Approximate values from a learned model for known or invented materials (not calculations)

Within ML-r2SCAN+rVV10 shifted to the HSE06 gap, trigonal Zr3S4Se2 (P3m1) is found to have a refractive index in the long-wavelength limit of 3.02. triclinic CeTi2S5 (P-1) was studied in ML-r2SCAN+U shifted to the HSE06 gap, where its refractive index in the long-wavelength limit equals 3.21. FeCr2O8(NO2) (Pmmn) was studied in ML-r2SCAN+U shifted to the HSE06 gap, where its refractive index in the long-wavelength limit equals 2.10. cubic Ba2Sr3Be3Se8 (Pm-3m) was studied in ML-r2SCAN shifted to the HSE06 gap + SOC, where its refractive index in the long-wavelength limit equals 2.27. orthorhombic C6H4BO2Br (Aea2) was studied in ML-r2SCAN+rVV10 shifted to the HSE06 gap, where its refractive index in the long-wavelength limit equals 1.79. Within ML-r2SCAN shifted to the HSE06 gap, Y4HO5F (Imm2) is found to have a refractive index in the long-wavelength limit of 1.88. Within ML-r2SCAN shifted to the HSE06 gap, monoclinic Li4Ba3Ge2N6 (C2/m) is found to have a refractive index in the long-wavelength limit of 2.29. Within ML-r2SCAN+rVV10 shifted to the HSE06 gap, triclinic VCdH22C36Br7O8 (P1) is found to have a refractive index in the long-wavelength limit of 1.84. Within ML-r2SCAN+rVV10 shifted to the HSE06 gap, monoclinic Rb3InBr6 (P21/c) is found to have a refractive index in the long-wavelength limit of 1.75. monoclinic RbCO3 (P21/c) was studied in ML-r2SCAN shifted to the HSE06 gap, where its refractive index in the long-wavelength limit equals 1.541. Cs9K4Np2Ta2VO18 (C2/m) was studied in ML-r2SCAN shifted to the HSE06 gap, where its refractive index in the long-wavelength limit equals 1.81. Within ML-r2SCAN shifted to the HSE06 gap, orthorhombic Ce3GaO6 (Cmc21) is found to have a refractive index in the long-wavelength limit of 1.98. CaSi7N10 (R-3) was studied in ML-r2SCAN shifted to the HSE06 gap, where its refractive index in the long-wavelength limit equals 1.98. orthorhombic Pb2CdS3 (Pnma) was studied in ML-r2SCAN+rVV10 shifted to the HSE06 gap, where its refractive index in the long-wavelength limit equals 3.01. tetragonal BaMg3Mn6Re2O32 (P-4m2) was studied in ML-r2SCAN+rVV10 shifted to the HSE06 gap, where its refractive index in the long-wavelength limit equals 2.06. Within ML-r2SCAN shifted to the HSE06 gap, tetragonal Na3Ni2F7 (I4/mmm) is found to have a refractive index in the long-wavelength limit of 1.452. TlIrF5 (P4/mcc) was studied in ML-r2SCAN shifted to the HSE06 gap, where its refractive index in the long-wavelength limit equals 1.80. Within ML-r2SCAN shifted to the HSE06 gap, orthorhombic CsKReH9 (Pnma) is found to have a refractive index in the long-wavelength limit of 1.73. C6H13Cl2BrO2PtS (P-1) was studied in ML-r2SCAN+rVV10 shifted to the HSE06 gap, where its refractive index in the long-wavelength limit equals 1.76. triclinic Y6ScGaO12 (P-1) was studied in ML-r2SCAN shifted to the HSE06 gap, where its refractive index in the long-wavelength limit equals 1.91. Within ML-r2SCAN+U shifted to the HSE06 gap, Li2CoF4 (Pbam) is found to have a refractive index in the long-wavelength limit of 1.467. NaCo5Cu3S2O16 (R-3) was studied in ML-r2SCAN+U shifted to the HSE06 gap, where its refractive index in the long-wavelength limit equals 2.00. Within ML-r2SCAN+U+rVV10 shifted to the HSE06 gap, monoclinic K2AgCrCl6 (C2/m) is found to have a refractive index in the long-wavelength limit of 1.84. monoclinic Sr3TaGa2Fe5O17 (Cc) was studied in ML-r2SCAN shifted to the HSE06 gap, where its refractive index in the long-wavelength limit equals 2.33. K2MnCl6 (P21/c) was studied in ML-r2SCAN+U+rVV10 shifted to the HSE06 gap, where its refractive index in the long-wavelength limit equals 2.02. Within ML-r2SCAN shifted to the HSE06 gap, hexagonal Ba7SiO4(BO3)3Cl (P63mc) is found to have a refractive index in the long-wavelength limit of 1.76. Within ML-r2SCAN shifted to the HSE06 gap + SOC, monoclinic Ag2Mo4RuAuO16 (Cm) is found to have a refractive index in the long-wavelength limit of 2.36. Within ML-r2SCAN+rVV10 shifted to the HSE06 gap, FrK2TaTe4 (I-42m) is found to have a refractive index in the long-wavelength limit of 2.34. AgIn2SbSe2 (Cmc21) was studied in ML-r2SCAN+rVV10 shifted to the HSE06 gap, where its refractive index in the long-wavelength limit equals 3.31. orthorhombic Li2CoCuP6O18 (P212121) was studied in ML-r2SCAN+U shifted to the HSE06 gap, where its refractive index in the long-wavelength limit equals 1.60. Within ML-r2SCAN+U shifted to the HSE06 gap, triclinic ScCrV2O6 (P1) is found to have a refractive index in the long-wavelength limit of 2.23. Cs2HgZn2S4 (C2/m) was studied in ML-r2SCAN+rVV10 shifted to the HSE06 gap, where its refractive index in the long-wavelength limit equals 2.25.